Task: estimate the ML-HSE06 with spin-orbit coupling where it matters, over all directions result for the lithium scandium plutonium selenide Li2ScPuSe4 in P2/m, monoclinic.
Answer: mean electron effective mass 6.0 m_e

Q: What does ML-DFT (r2SCAN) give for Si0.57S0.43 glass (remark: a learned potential made the glass)?
A: The static dielectric constant is 7.8.

Q: What does ML-DFT (r2SCAN) give for the lutetium titanium bismuth oxide LuTiBiO5 in C222_1, orthorhombic?
A: The shear modulus is 58 GPa.

Q: What does ML-DFT (r2SCAN) give for a Sr3P2Se8(10-11) slab in P-3m1, trigonal?
A: The ionization energy is 5.24 eV.

Task: estimate the ML-DFT (r2SCAN) result for Dy2PtIrN2 in P4/mmm.
Answer: bulk modulus 189 GPa

Q: What does ML-DFT (r2SCAN) give for an intermetallic Pd9Pt2Bi(112) slab in P4/mmm, tetragonal?
A: The work function is 4.97 eV.

Task: estimate the ML-r²SCAN+rVV10 result for a stack of two TiOSb monolayers (remark: this method failed a lab check).
Answer: work of separation 0.386 J/m²

Q: What does ML-HSE06 with spin-orbit coupling where it matters, averaged at 300 K, over all directions give for TlYCdTe3 in Cmcm?
A: The mean hole mass in HSE06 is 0.42 mₑ.

Q: What does ML-hybrid DFT (HSE06) give for C3N in Cmmm?
A: The estimated band gap is 0.09 eV.

Task: estimate the ML-r²SCAN+U result for the strontium nickel rhodium oxide Sr3NiRhO6 in R-3c, rhombohedral (remark: without LO-TO splitting).
Answer: highest zone-center phonon frequency 617 cm-1

Q: What does ML-r²SCAN+rVV10 give for K2TiSi3O9 in P6_3/m, hexagonal?
A: The hole mass is 3.5 m_e.

Q: What does ML-r²SCAN+rVV10 with HSE06 band edges give for Zr incorporated on the Nb sublattice in potassium copper niobium selenide KCu2NbSe4 in Ama2, orthorhombic (in the growth that favours it most) (remark: further charges may be stable)?
A: The formation energy with Fermi level in mid gap is 0.48 eV.